# Predictions of a model fitted to DFT for materials that may not exist

[an ML model of a dielectric-dependent hybrid+SOC] β-Al1.5In0.5O3/β-Al0.75In0.25GaO3 on β-Al1.25In0.5Ga0.25O3(−201) (remark: this method failed a lab check): conduction band discontinuity ΔEc (positive if higher in β-Al0.75In0.25GaO3) = -0.5 eV
[ML-DFT-r2SCAN] Y5Zr13Pt5 (No. 63), (001) surface: workfunction = 3.3 eV
[an ML model of a dielectric-dependent hybrid+SOC] K0.5Ag0.5Ta0.5Nb0.5O3/KTaO3 heterojunction, coherently strained to (001)-oriented SrTiO3 (remark: this method failed a lab check): valence band discontinuity ΔEv (positive if higher in K0.5Ag0.5Ta0.5Nb0.5O3) = 0.6 eV
[ML-r2SCAN with HSE06 band edges] Pb3GeO5 (No. 4), N-for-O substitution, growth conditions giving the lowest defect formation energy (remark: further charges may be stable): formation energy for EF in the middle of the band gap = 2.5 eV
[ML-DFT-r2SCAN] Ni2RhInB (No. 123): E_f = -0.2 eV per atom
[ML-DFT-r2SCAN] Pd3ZnP4 (No. 146): estimated Eg = 0.0 eV
[ML-DFT-r2SCAN] amorphous Si87Hf13 oxynitride with 42% N (remark: a learned potential made the glass): static relative permittivity = 7.2
[ML-r2SCAN+U+rVV10] VMoF8 (No. 53): bulk modulus B = 30 GPa
[ML-r2SCAN+rVV10 with HSE06 band edges] AlAs(100)/Ba2Bi2O5(10-1) junction: valence band discontinuity ΔEv (positive if higher in AlAs) = 1.6 eV
[ML-r2SCAN+rVV10] Re(0001)/C(110) (diamond structure) stack (remark: this method failed a lab check): separation work = 5.4 J/m2
[ML-r2SCAN+rVV10] W(110)/V-terminated VB2(0001) (aluminium diboride type) stack (remark: this method failed a lab check): separation work = 6.2 J/m2
[ML-r2SCAN+rVV10] ScRh3(100) covered by cubic ZnS(110), lattice match 3 (remark: this method failed a lab check): ideal work of separation (W_sep) = 2.5 J/m2